Estimates from a network trained on simulations for known or invented materials (not simulated directly):

When the RuGe(100) [P2₁3]/TiN(100) [Fm3̄m] interface is calculated with ML-r2SCAN+rVV10 (remark: this method failed a lab check), the work per unit area to separate the interface into two free surfaces is 2.14 J m⁻².
When the AlSb(110) [F4̄3m]/WO₃(001) [P4/nmm] interface is calculated with ML-r2SCAN+rVV10 (remark: this method failed a lab check), the work per unit area to separate the interface into two free surfaces is 1.02 J m⁻².
We ran ML-r2SCAN+rVV10 on the Mg(0001) [P6₃/mmc]/AgInS₂(110) [I4̄2d] interface (remark: this method failed a lab check) and found that its work per unit area to separate the interface into two free surfaces is 1.12 J m⁻².
When R-3m CuAlO2(01-12) on Pm-3m SrZrO3(110) is calculated with ML-r2SCAN+rVV10 (remark: this method failed a lab check), the work per unit area to separate the interface into two free surfaces is 1.31 J m⁻².